Rough figures, taken from calculations and perturbed at random

When the Cu interstitial in charge state 0 in BeO (wurtzite, unpaired electrons: 1) is calculated with approximate HSE06, the diffusion barrier (within the (0 0 1) plane) is 0.79 eV. We ran approximate r2SCAN on diffusing Sb interstitials carrying total charge +5 in rock-salt MgO (remark: 1 of the search's elastic bands or relaxations gave no result, which could hide a lower path; In r2SCAN another form that isn't compact lies up to 0.5 eV below the one that the barrier counts from) and found that its activation energy for migration (in all three dimensions) is 3.82 eV. When the 1NN complex of substitutional F on the O site with substitutional La on the Zr site in Hf0.5Zr0.5O2 in hafnia's polar orthorhombic form, with Hf and Zr in alternate (001) planes is calculated with approximate HSE06, the complex binding energy, F_O(+1) + La_Zr(-1) → F_O–La_Zr(0) is 0.52 eV. When O on the S site next to Re in place of one W atom in bulk 2H-WS2 is calculated with approximate HSE06 (remark: at or just beyond a band edge in HSE06), the energy of the 0/-1 transition above the valence band top is 1.06 eV.